InxGa1−xAs (x = 0.5)–Al0.375Ga0.625As0.9375P0.0625 heterointerface on a (001) In0.3125Ga0.6875As substrate by ML-HSE06 + spin-orbit coupling (remark: this method failed a lab check) -> conduction band lineup (Al0.375Ga0.625As0.9375P0.0625 measured from In0.5Ga0.5As) 0.6 eV